ML-r2SCAN predicts that Y3RhIr2Al2Pd (Amm2) has a K/μ of 3.19. ML-r2SCAN+rVV10 predicts that GaP (110) on a SrCu2O2 (100) substrate has a dipole-induced potential shift at the interface of 1.18 eV. ML-r2SCAN gives FeRh4In5 (P4/mmm) an imaginary part of the interband dielectric function at 1.5 eV of 21.1. ML-r2SCAN+rVV10 gives monoclinic Tl6Ge3TeS2 (C2/m) a longitudinal elastic wave velocity (vl) of 2.48 km s⁻¹.